Estimated by a model fitted to DFT

Cd(0001)/YSi(111) interface by surrogate r2SCAN+rVV10 (remark: this method has passed no lab check, and failed one on pairs that react) → interfacial work of separation 1.3 J/m2
P6_3/mmc Lu(10-11) on I4_1/amd HfSiO4(100) by surrogate r2SCAN+rVV10 (remark: this method failed a lab check: work of separation) → interfacial work of separation 1.9 J/m2